| compound | functional | remark | separation work [J m-2] |
|---|---|---|---|
| platinum(111) on top of MoSi-terminated A15-structured trimolybdenum silicide (001) | ML-r²SCAN+rVV10 | this method failed a lab check | 4.65 |